Approximate values: calculated results with some random noise added.

The approximate r2SCAN meta-GGA prediction for the highest transition state energy for dopant hopping of V_O-mediated S_O diffusion in rutile O2Sn (P42/mnm, tetragonal, q = +2) is about 2.46 eV.
The approximate HSE06 hybrid DFT value of the E_seg (from bulk Ge) for Sb in place of Ge or Si at the interface of Ge on Si(111) (1.95×10¹⁴ per cm²) is -0.22 eV.
Note that the approximate HSE06 hybrid DFT binding energy Eb (positive = bound) for neutral pair from neutral constituents for the Ag_Cd-V_Te complex in sphalerite-type CdTe is about 1.7 eV.
System: hexagonal NbN(10-10) on top of monoclinic Al2O3(100) (remark: this method failed a lab check: work of separation); functional: approximate r²SCAN+rVV10; work of separation: 1.59 J/m2.
At the approximate r2SCAN meta-GGA level, the metastable acceptor ionization energy (0/-) for the N_O-N_O complex in theta-Al2O3 is about 3.41 eV.
The short answer is that the approximate HSE06 hybrid DFT E_seg (from bulk Si) for an interfacial Al_Ge or Al_Si defect in the Si0.75Ge0.25/Si(110) heterostructure (1.19×10¹⁴ atoms/cm²) (remark: the alloy is an ordered stand-in) is about -0.15 eV.
For the (3+/0) charge transition level above the VBM for the N_O-Na_Mg complex in B1 MgO, the approximate HSE06 hybrid DFT value is 0.73 eV.
According to approximate HSE06 hybrid DFT, the binding energy Eb (positive = bound) for (F_S–Se_S) (q = -1) from F_S (q = -1) + Se_S (q = 0) for the F_S-Se_S complex in 2H-MoS2 (remark: F_S–Se_S(-1) has its parts in two layers) equals 0.09 eV.
This section concerns the KNbO3–Pb0.5Ba0.5SnO3 heterointerface, (001) orientation, at the in-plane lattice constant of PrScO3, whose barrier height for holes going from KNbO3 to Ba0.5Pb0.5SnO3 in approximate dielectric-dependent hybrid+SOC is about 0.24 eV.
